Machine-learning estimates for possibly hypothetical materials.

Crystal	Symmetry	Functional	Result
CaCdF24Sb4	P-1, #2	ML-r²SCAN+rVV10 and HSE06	ε∞ 2.06
MgMnFe2O6	R3	ML-r²SCAN+U and HSE06	ε∞ 5.74
wadeite-type potassium tetrasilicate	-	ML-r2SCAN	r2SCAN high-frequency relative permittivity 2.59
AsRhSe	P2_13, #198	ML-r2SCAN	ε∞ 18.9
HeAs2O3	Fd-3m	ML-r2SCAN	ε∞ 3.14
KRhS2	R-3m, #166	ML-r²SCAN and HSE06	ε∞ 7.53
MgO7Si2Zn2	P-42_1m, #113	ML-r²SCAN+U and HSE06	ε∞ 2.69
Ba2I3N3Sr4	P-3m1, #164	ML-r²SCAN and r²SCAN+rVV10	ε∞ 5.12
Ba4O6Pt	R-3c, #167	ML-r2SCAN	ε∞ 4.65
BaMg2Pb3Se6	P212121	ML-r2SCAN	r2SCAN high-frequency relative permittivity 8.2
Ga2InMoO12WY	Pmm2, #25	ML-r2SCAN	ε∞ 5.07
O9Pa2Sr4	P-3c1, #165	ML-r²SCANh	ε∞ 3.46
Sc12Sb4Se3S9	F-43m	ML-r²SCAN and r²SCAN+rVV10	ε∞ 9.9
BiCu2F6	P-1	ML-r²SCAN+U and HSE06	ε∞ 3.86
MgZnIr2Rh2S8	Imma	ML-r2SCAN	ε∞ 10.9
Ba2Sr3MgZnO8	P-1	ML-r2SCAN	r2SCAN high-frequency relative permittivity 4.03